Estimates, from a fitted model

# ML-estimated high-frequency dielectric constant; ML-estimated Debye temperature [K]; ML-estimated band-gap energy [eV]; ML-estimated total thermal conductivity [W/mK]; ML-estimated bulk modulus K [GPa]
GaAsRh₆O₁₃ 6.8 429 1.7 5.1 206
Bi₃F₁₃Si 2.8 248 5.0 0.78 41.1
SiCl 4.7 232 2.5 3.81 13.8
NaCI₅ 4.5 101 2.5 0.67 8.6
ClAs₃ [I4/mcm] 8 194 1.6 1.71 20.0
RbLaHf3N3F7 3.4 347 3.7 2.06 96
RhTa₂S₅ 18 243 0.59 5.3 67
KCr3Te5 11 186 0.34 1.47 38.7
Li₂SrAs₂O₇ [P1̄] 2.8 397 5.1 1.94 56
Fe₂.₄₁Rh₀.₀₃₆Ga₀.₃₂₄O₄ 5.9 565 2.2 7.2 204
AlTlS₂ 6.0 200 2.7 1.05 33.2
AlRbS₂ [I4̄2d] 3.6 231 4.7 1.90 29.0
InMnAsO 10 248 0.9 4.98 64
TlYS₂ 6.7 228 2.1 1.46 48.5
BaBi2S4 9 188 1.3 0.68 31.0
Si₀.₈₅Ge₀.₁₅O₂ 2.4 534 7.5 3.86 45.5